Learned estimates of DFT results (not first-principles results)

tetragonal RbSbSr in P4/nmm; ML-r²SCAN and r²SCAN+rVV10; static dielectric constant: 10.1
rhombohedral CrO12Sc6 in R-3; ML-r2SCAN; static dielectric constant: 53.9
Cs2PdTe2 in Pbam; ML-r²SCAN and r²SCAN+rVV10; static dielectric constant: 10.0
Gd2ZrO5 in C2/c; ML-r²SCAN and HSE06; static dielectric constant: 26.6
orthorhombic AlFeGa2O6 in Cmcm; ML-r²SCAN+U and HSE06; static dielectric constant: 12.1
HgSO4 in P2/c; ML-HSEsol; static dielectric constant: 8.1
orthorhombic F6FrLuZn in Pnma; ML-PBE0; static dielectric constant: 8.9
monoclinic F7Mn2Mo in C2; ML-r²SCAN and HSE06; static dielectric constant: 6.8
monoclinic Se3Si in P21/m; ML-r²SCAN and r²SCAN+rVV10; static dielectric constant: 8.3
rhombohedral ClHORa in R-3; ML-PBEsol; static dielectric constant: 8.4
orthorhombic Ga2InSb3 in Cmc21; ML-r²SCANh; static dielectric constant: 15.4
trigonal AlFeO6Te in P-31c; ML-r²SCAN+U and HSE06; static dielectric constant: 14.8
tetragonal AsP2S9Sc3 in P42/mnm; ML-r²SCANh; static dielectric constant: 11.1
monoclinic O5SSiSr in C2/c; ML-r²SCAN+U and PBEsol+U; static dielectric constant: 8.9
rhombohedral K3S8Sc3U in R-3m; ML-r²SCANh; static dielectric constant: 11.7
monoclinic Ca28Hf8N36NbPa3 in P21/m; ML-r2SCAN; static dielectric constant: 33.8
triclinic Al5GaO9 in P-1; ML-B3LYP; static dielectric constant: 8.7
SmCdB5O10 in P21/c; ML-r²SCAN and HSE06; static dielectric constant: 8.9
orthorhombic Cu4Gd3LaS10 in Pna21; ML-r²SCAN and HSE06; static dielectric constant: 17.8
NaMgAlS3 in Cc; ML-r2SCAN; static dielectric constant: 6.6
orthorhombic AgK2S4V in Fddd; ML-r²SCAN and r²SCAN+rVV10; static dielectric constant: 8.0
orthorhombic Ca3SeSrTe3 in Cmmm; ML-r²SCAN0; static dielectric constant: 10.9
tetragonal AgAl5As10Ga6Se2 in P-4m2; ML-HSEsol; static dielectric constant: 11.2
ErCuW2O8 in P2/c; ML-r2SCAN; static dielectric constant: 19.5
monoclinic AlGd3O14Zr4 in P21; ML-r2SCAN; static dielectric constant: 24.6
rhombohedral BrCuO2Sr2 in R-3m; ML-r2SCAN; static dielectric constant: 7.2
monoclinic F6KRb2Y in Cm; ML-r2SCAN; static dielectric constant: 7.1
monoclinic CuF19Ra3Y4 in C2/c; ML-PBEsol+U; static dielectric constant: 11.4
trigonal CsLuO8W2 in P-3m1; ML-PBE0; static dielectric constant: 6.6
KYW2O8 in C2/c; ML-r2SCAN; static dielectric constant: 13.0
K2TiH6 in Fm-3m; ML-r2SCAN; static dielectric constant: 6.6
beta-YbDS; ML-PBE0; static dielectric constant: 8.7